Estimated by a model fitted to DFT

## bulk 2H-MoS2, 1NN complex of Ni at an interstitial site with the Cl_S substitutional defect
ML-estimated HSE06 results
neutral-state association energy: 0.09 eV

## monoclinic HfO2 [P21/c], complex of boron on the hafnium site and lutetium in place of one hafnium atom
ML-predicted HSE06 results
defect-pair binding energy for B_Hf(-1) + Lu_Hf(-1) → B_Hf–Lu_Hf(-2): 0.16 eV

## diamond, O on the C sublattice next to one Ag atom in place of a host C atom
estimated HSE06 results
binding energy (positive if they attract) (Ag_C(-3) + O_C(0) → Ag_C–O_C(-3)): 4.73 eV

## ZB GaAs, Cl-on-As substitution immediately neighbouring a single Ba atom replacing Ga
ML-predicted HSE06 results
E_B (neutral): 1.92 eV